According to ML-DFT-HSE06, interstitial O in Ba7Zr(BO3)6 (space group R-3) (remark: further charges may be stable) has an acceptor level (0/-1) above E<sub>v</sub> of 2.28 eV.

According to ML-DFT-r2SCAN, MnZr/ZrO<sub>2</sub> (remark: a learned potential made the glass; this method failed a lab check) has an effective work function of the metal on the dielectric of 3.70 eV.

At the ML-r2SCAN+rVV10 with HSE06 band edges level, Pm-3m YMg(100) on Ia-3 AgSbF6(110) (remark: this method failed a lab check) shows a barrier height Φ<sub>Bn</sub> of 0.11 eV.

At the ML-r2SCAN with hybrid band edges level, the AlO<sub>1.09</sub>N<sub>0.27</sub>/1L-MoTe<sub>2</sub> insulator-semiconductor interface (remark: a learned potential made the glass; this method failed a lab check) shows an electron tunneling barrier of 1.33 eV.

According to ML-r2SCAN, quasi-harmonic to first order, orthorhombic Mg<sub>8</sub>MnCo<sub>4</sub>Mo<sub>3</sub> (space group Immm) has an α<sub>V</sub>/3 at 300 K (r2SCAN) of 12.9 ×10⁻⁶ K⁻¹.

According to ML-r2SCAN+rVV10 with HSE06 band edges, F on Se's site in SrMgSe2 (space group P4/nmm) (in the growth that favours it most) (remark: further charges may be stable) has a formation energy (E<sub>F</sub> = E<sub>g</sub>/2) of 0.38 eV.

According to ML-r2SCAN+rVV10, amorphous Ge13In7Y80 (remark: a learned potential made the glass) has a density ρ of 4.84 g cm⁻³.

According to ML-HSE06 + spin-orbit coupling, the Al<sub>0.125</sub>Ga<sub>0.875</sub>P/In<sub>0.375</sub>Al<sub>0.625</sub>P heterojunction grown on GaAs(001) (remark: this method failed a lab check) has an E<sub>c</sub>(second layer) - E<sub>c</sub>(first layer) of 0.03 eV.

According to ML-DFT-r2SCAN, tetragonal Tm<sub>2</sub>GeO<sub>5</sub> (space group I4<sub>1</sub>/amd) (remark: 4f levels left out) has a predicted band gap E<sub>g</sub> of 4.29 eV.

According to ML-DFT-r2SCAN, non-crystalline GeSeS (atomic ratio Ge:Se:S = 21:64:15) (remark: a learned potential made the glass) has an ε(0) of 7.11.

At the ML-DFT-r2SCAN level, non-crystalline La<sub>20.5</sub>Al<sub>9.1</sub>Ta<sub>5.3</sub>In<sub>3</sub>O<sub>62.1</sub> (remark: a learned potential made the glass) shows an ε(0) of 20.3.

At the ML-DFT-r2SCAN level, a (110) slab of orthorhombic SnTi<sub>2</sub>O<sub>6</sub> (space group Pbcn) shows a VBM depth below vacuum of 7.73 eV.